All values below are estimates from a machine-learned model of what the named method would give, not calculations or measurements. Some random noise has been added.

The relaxed work of separation obtained with ML-DFT-r2SCAN for a film of Rh(111) on zabuyelite-type Li2CO3(001) with Cl impurities at 9.7e14 cm⁻² at the interface (remark: not checked against measurements) is about 0.06 J/m².
Q: What is the ML-DFT-r2SCAN segregation energy (minimum dopant energy over interface sites minus its energy within the semiconductor) for an interstitial Cr atom at the interface that Si(001) forms with Ti2AlN (remark: an idealized interface)? A: -2.0 eV.
Result for Mn on Mo's site next to interstitial Ta in 2H-MoS2 (P63/mmc), ML-DFT-HSE06 level, Eb for neutral pair from neutral constituents (energy cost of separating the pair): 1.79 eV.
For a system consisting of the Ag(111)-on-molybdenum disilicide-type WSi2(001) interface carrying F at a coverage of 0.83 ML (remark: this method has passed no lab check, and failed one on pairs that react), the ML-r2SCAN+rVV10 relaxed separation energy per unit area is about 0.7 J/m².
[ML-DFT-HSE06] The binding energy of the complex (neutral pair from neutral constituents, positive means attraction) for a defect pair of Ge substituting for Zr and P substituting for O in baddeleyite (zirconium(IV) oxide) is 1.59 eV.
For the relaxed separation work (lower of the values for leaving the impurity on the film or on the substrate) of an interface holding Zr impurities at 3.8e14 cm⁻² between Sn(100) and FeB-type HfSi(210) (remark: not checked against measurements), ML-DFT-r2SCAN yields about 1.6 J/m².
ML-DFT-r2SCAN | the Cu_i defect at an interface site in the Ti3Cu4/Ge(001) stack (remark: an idealized interface) | segregation energy (negative when the best interface site is more stable than a site inside the semiconductor) | -1.6 eV
Estimated total cluster binding energy for a complex of one vacancy and one P and three C on adjoining lattice sites in diamond-cubic Ge (Fd-3m) (remark: all defects neutral) (ML-DFT-HSE06): 2.12 eV.
The ML-DFT-HSE06 prediction for the binding energy Eb (positive = bound) for neutral defects of a vacancy of Al next to Ga on Al's site in rhombohedral LaAlO3 (R-3c) is 0.2 eV.
According to ML-DFT-HSE06, the binding energy (neutral defects, > 0 is attractive) for Mg on Al's site next to interstitial B in theta-Al2O3 (C2/m) equals 6.65 eV.
The short answer is that the ML-DFT-HSE06 binding energy (positive if they attract) (between neutral defects) for the Al$_\text{Ge}$–La$_\text{Si}$ center in zinc-blende SiGe (long-range-ordered alloy) is about 1.01 eV.
Within ML-DFT-r2SCAN, the relaxed separation work for CuAl2-type W2B(101) coated with Au(001), with H at a dose of 1.0e15 cm^-2 at the boundary (remark: not checked against measurements) comes to 1.18 J/m².
For Pt on Si's site next to interstitial Zn in Si2N2O (Cmc21), we find the ML-DFT-HSE06 complex binding energy (positive means attraction) for neutral pair from neutral constituents to be about 6.0 eV.
Result for NiAl(110) on B-terminated aluminium diboride-type YB2(0001) with 0.81 ML of H between them (remark: this method has passed no lab check, and failed one on pairs that react), ML-r2SCAN+rVV10 level, relaxed interfacial work of separation: 0.81 J/m².
For the association energy (neutral defects, positive = bound) of the Au_{i}-Cr_{Ge} associate in zinc-blende SiGe (F-43m, ordered alloy), ML-DFT-HSE06 yields about 1.5 eV.
